Machine-learning estimates (not simulated directly)

monoclinic Cu4Ga4La3 (P2, no. 3)
functional: ML-r2SCAN
plasma frequency: 2.77 eV

orthorhombic AmLa2Mn4O15Sr4 (Pmmm, no. 47)
functional: ML-r2SCAN+U
plasma frequency: 2.07 eV

hexagonal Au2CaIn3 (P6/mmm, no. 191)
functional: ML-r2SCAN
plasma frequency: 5.93 eV

orthorhombic AuCa2Ga5 (Cmcm, no. 63)
functional: ML-r2SCAN
plasma frequency: 3.67 eV

orthorhombic CuIrNi2 (Cmmm, no. 65)
functional: ML-r2SCAN
plasma frequency: 5.91 eV

Sr7Pb3N2 (Cmmm)
functional: ML-r2SCAN
plasma frequency: 1.78 eV

tetragonal Ag3Ti4Zn (P4/mmm, no. 123)
functional: ML-r2SCAN
plasma frequency: 3.89 eV

tetragonal Rh5Zn4 (I4/mmm, no. 139)
functional: ML-r2SCAN
plasma frequency: 3.65 eV

tetragonal Al4B4HfTi (P4/mmm, no. 123)
functional: ML-r2SCAN
plasma frequency: 4.34 eV

Nb4CuZn (P4/mmm)
functional: ML-r2SCAN
plasma frequency: 4.80 eV

AlNi7P2 (I4/mmm)
functional: ML-r2SCAN
plasma frequency: 3.84 eV

monoclinic BiInMg2 (P21/m, no. 11)
functional: ML-r2SCAN+rVV10
plasma frequency: 4.53 eV

Zr2Nb7Pb (R-3m)
functional: ML-r2SCAN
plasma frequency: 3.79 eV

orthorhombic MnSi3V12 (Pmmm, no. 47)
functional: ML-r2SCAN
plasma frequency: 2.36 eV

Ca3LaSe4 (I4/mmm)
functional: ML-r2SCAN+rVV10
plasma frequency: 3.30 eV

GaGe2Si (I-42d)
functional: ML-r2SCAN
plasma frequency: 4.78 eV

trigonal Ag2Ir2La2Zn (P-3m1, no. 164)
functional: ML-r2SCAN
plasma frequency: 3.38 eV

monoclinic Au2SbZn2 (C2/c, no. 15)
functional: ML-r2SCAN
plasma frequency: 5.20 eV

orthorhombic Au4Eu3Pd3Pt6 (Cmmm, no. 65)
functional: ML-r2SCAN
plasma frequency: 3.23 eV

PuNpIn2Se2S2 (I4/mmm)
functional: ML-r2SCAN+rVV10
plasma frequency: 0.99 eV

orthorhombic AgMg4Pd3 (Pmm2, no. 25)
functional: ML-r2SCAN
plasma frequency: 6.48 eV

monoclinic Mg4V19W3Zn8 (C2/m, no. 12)
functional: ML-r2SCAN
plasma frequency: 1.75 eV

tetragonal Ir5LaTiZr3 (P-4, no. 81)
functional: ML-r2SCAN
plasma frequency: 3.40 eV

monoclinic AgPtZn4 (C2/m, no. 12)
functional: ML-r2SCAN
plasma frequency: 7.61 eV

TiMn2Se2S2 (Imma)
functional: ML-r2SCAN
plasma frequency: 0.94 eV

rhombohedral HfIn2 (R-3, no. 148)
functional: ML-r2SCAN
plasma frequency: 3.44 eV

Am3TcO6 (R-3)
functional: ML-r2SCAN
plasma frequency: 0.53 eV

orthorhombic IrNb6Ru5 (Immm, no. 71)
functional: ML-r2SCAN
plasma frequency: 4.68 eV

ZrVMo6 (P4/mmm)
functional: ML-r2SCAN
plasma frequency: 6.81 eV

orthorhombic Ge4Mo3Zr2 (Cmcm, no. 63)
functional: ML-r2SCAN
plasma frequency: 2.50 eV

monoclinic Ga10HfPt6Sc3V12 (P2/m, no. 10)
functional: ML-r2SCAN
plasma frequency: 1.91 eV

Al2Fe5Si2Ni5Bi2S4 (R3m)
functional: ML-r2SCAN
plasma frequency: 1.92 eV